formula, space group, case, method, remark, result
C in Ni at 600 K, -, -, ML-r²SCAN, -, intergranular segregation free energy -0.81 eV
CaTiSiO5, C2/c, Li on Ti's site, ML-HSE, further charges may be stable, (0/1−) defect level above the top of the valence band 1.47 eV
SrCaAgF5, P212121, -, ML-r²SCAN, -, shear modulus μ 19.6 GPa
Li4Al3Ge3O12F, No. 218, -, ML-r²SCAN, -, B0 62 GPa
Pd(110) [Fm-3m]/Lu2O3(100) [Ia-3] stack, -, -, ML-r2SCAN+rVV10, this method failed a lab check, work of separation 1.83 J m-2
glassy GeSbS (atomic ratio Ge:Sb:S = 28:7:65), -, -, ML-r2SCAN+rVV10, a learned potential made the glass, gravimetric density 2.92 g/cm^3
RbAg3S2, No. 12, "F incorporated on the S sublattice, in the growth limit that most favours this defect", ML-r2SCAN with HSE06 band edges, further charges may be stable, ΔHf (EF = E_VBM + Eg/2) 1.27 eV
La2Fe3Ir, No. 166, -, ML-r²SCAN, -, shear modulus μ 31.6 GPa